Values estimated by a neural network for known or invented materials:

ML-r2SCAN shifted to the HSE06 gap predicts that KHB2P2O9 [P2_1/c] has a refractive index at long wavelengths of 1.532. ML-r2SCAN shifted to the HSE06 gap predicts that BaNa4Mg2TcH17 [Pmn21] has a refractive index at long wavelengths of 1.86. ML-r2SCAN+U shifted to the HSE06 gap predicts that RbMnGeF5 [C2/c] has a refractive index at long wavelengths of 1.557. ML-r2SCAN shifted to the HSE06 gap predicts that Al2Si2O7 [Fd-3m] has a refractive index at long wavelengths of 1.77. ML-r2SCAN shifted to the HSE06 gap predicts that Sc7Tl2Cd7As7C2O39 [P1] has a refractive index at long wavelengths of 1.92. ML-r2SCAN+rVV10 shifted to the HSE06 gap gives ordered Si0.875Sn0.125S2 [I4/mcm] a refractive index at long wavelengths of 2.16. ML-r2SCAN shifted to the HSE06 gap gives ordered LiI0.5Cl0.5 [P3m1] a refractive index at long wavelengths of 1.70. ML-r2SCAN+rVV10 shifted to the HSE06 gap predicts that KBi4O6I [P6/mmm] has a refractive index at long wavelengths of 2.26. ML-r2SCAN shifted to the HSE06 gap gives Sr6Nb2O11 [P1] a refractive index at long wavelengths of 1.92. ML-r2SCAN+rVV10 shifted to the HSE06 gap predicts that C14H19ClO2 [P21] has a refractive index at long wavelengths of 1.67. ML-r2SCAN shifted to the HSE06 gap gives CsAgAc2F8 [Pmmm] a refractive index at long wavelengths of 1.543. ML-r2SCAN+rVV10 shifted to the HSE06 gap predicts that PtBrI [P2_1/c] has a refractive index at long wavelengths of 2.67. ML-r2SCAN shifted to the HSE06 gap gives CuZnPdO4 [Imma] a refractive index at long wavelengths of 2.51. ML-r2SCAN+rVV10 shifted to the HSE06 gap predicts that ordered Ga0.5Al0.5Cl3 [C2] has a refractive index at long wavelengths of 1.80. ML-r2SCAN shifted to the HSE06 gap gives SrSb2O4 [P-6m2] a refractive index at long wavelengths of 1.99. ML-r2SCAN+rVV10 shifted to the HSE06 gap gives C8F8Cl2CoN4S2 [C2/c] a refractive index at long wavelengths of 1.78. ML-r2SCAN+rVV10 shifted to the HSE06 gap gives Sr2SnSe3 [C2/c] a refractive index at long wavelengths of 2.70. ML-r2SCAN+U shifted to the HSE06 gap gives bismuth(III) phosphate [P2_1/c] a refractive index at long wavelengths of 2.00. ML-r2SCAN+rVV10 shifted to the HSE06 gap gives Sr3BeZn3WO10 [C2/c] a refractive index at long wavelengths of 1.97. ML-r2SCAN+U shifted to the HSE06 gap gives B6OF11 [P4_2/mmc] a refractive index at long wavelengths of 1.401. ML-r2SCAN+rVV10 shifted to the HSE06 gap predicts that ScTeI [Pmmn] has a refractive index at long wavelengths of 2.71. ML-r2SCAN shifted to the HSE06 gap predicts that zinc molybdate [I4_1/amd] has a refractive index at long wavelengths of 2.05. ML-r2SCAN shifted to the HSE06 gap gives SrBi2O4 [C2/m] a refractive index at long wavelengths of 2.12. ML-r2SCAN shifted to the HSE06 gap predicts that ZnMo2O5 [Cm] has a refractive index at long wavelengths of 2.60.